Machine-learning estimates for possibly hypothetical materials (not simulated directly).

ML-r2SCAN run on amorphous Ta46Si30Al24 oxide (remark: a learned potential made the glass) finished: ε_s = 9
ML-r2SCAN run on a-Hf0.6Ti0.27Y0.13OxNy (N/(N+O) = 0.1) (remark: a learned potential made the glass) finished: ε_s = 22
ML-r2SCAN run on amorphous Si73B27 oxynitride with 15% N (remark: a learned potential made the glass) finished: ε_s = 4.1
ML-r2SCAN run on a-Ge19S23Se21Te37 (remark: a learned potential made the glass) finished: ε_s = 14
ML-r2SCAN run on amorphous S54Hf46 oxide (remark: a learned potential made the glass) finished: ε_s = 9
ML-r2SCAN run on a-Si0.64Al0.14B0.12Mg0.1O1.77 (remark: a learned potential made the glass) finished: ε_s = 4.6
ML-r2SCAN run on a-Ge22Se17Si51Te10 (remark: a learned potential made the glass) finished: ε_s = 15
ML-r2SCAN run on a-Nb0.76Al0.13Zr0.11O2.315 (remark: a learned potential made the glass) finished: ε_s = 20
ML-r2SCAN run on a-Si0.94Ta0.06O2.03 (remark: a learned potential made the glass) finished: ε_s = 4.1
ML-r2SCAN run on a-S17Se46Ta37 (remark: a learned potential made the glass) finished: ε_s = 16
ML-r2SCAN run on amorphous Sb51Zr33Al16 oxide (remark: a learned potential made the glass) finished: ε_s = 15
ML-r2SCAN run on a-As21Ge34S45 (remark: a learned potential made the glass) finished: ε_s = 12
ML-r2SCAN run on a-Ta0.79Hf0.18Si0.03O2.395 (remark: a learned potential made the glass) finished: ε_s = 18
ML-r2SCAN run on amorphous Zr68Si21Nb11 oxide (remark: a learned potential made the glass) finished: ε_s = 18
ML-r2SCAN run on a-B0.59Sn0.41O1.705 (remark: a learned potential made the glass) finished: ε_s = 8
ML-r2SCAN run on a-Nb0.45Ta0.37Si0.18O2.41 (remark: a learned potential made the glass) finished: ε_s = 16
ML-r2SCAN run on a-Zn0.5In0.36Ga0.14O1.25 (remark: a learned potential made the glass) finished: ε_s = 14
ML-r2SCAN run on amorphous As26Bi17Te57 (remark: a learned potential made the glass) finished: ε_s = 31
ML-r2SCAN run on amorphous Hf48Ti44La8 oxide (remark: a learned potential made the glass) finished: ε_s = 23
ML-r2SCAN run on a-Hf0.62Zr0.38OxNy (N/(N+O) = 0.24) (remark: a learned potential made the glass) finished: ε_s = 24
ML-r2SCAN run on amorphous Nb53W43Mn4 oxide (remark: a learned potential made the glass) finished: ε_s = 16
ML-r2SCAN run on amorphous ZnO-Ga2O3-SnO2 (molar ratio 62.1:24.2:13.7) (remark: a learned potential made the glass) finished: ε_s = 13
ML-r2SCAN run on amorphous Sn35In34Zn18W13 oxide (remark: a learned potential made the glass) finished: ε_s = 16
ML-r2SCAN run on amorphous Ge11Ti24Sb35S30 (remark: a learned potential made the glass) finished: ε_s = 28
ML-r2SCAN run on a-La0.41Li0.38Mg0.21O1.015 (remark: a learned potential made the glass) finished: ε_s = 18
ML-r2SCAN run on a-La0.97Zr0.03O1.515 (remark: a learned potential made the glass) finished: ε_s = 27
ML-r2SCAN run on a-B0.79Si0.08Ta0.06Ge0.07O1.635 (remark: a learned potential made the glass) finished: ε_s = 4.2
ML-r2SCAN run on amorphous Zn51Ge40Nb9 oxide (remark: a learned potential made the glass) finished: ε_s = 12
ML-r2SCAN run on amorphous Ba65Hf35 oxide (remark: a learned potential made the glass) finished: ε_s = 16
ML-r2SCAN run on a-Si0.72Y0.21Al0.07OxNy (N/(N+O) = 0.8) (remark: a learned potential made the glass) finished: ε_s = 11
ML-r2SCAN run on amorphous Zr64Al36 oxide (remark: a learned potential made the glass) finished: ε_s = 19
ML-r2SCAN run on amorphous Ca91B9 oxynitride with 7% N (remark: a learned potential made the glass) finished: ε_s = 14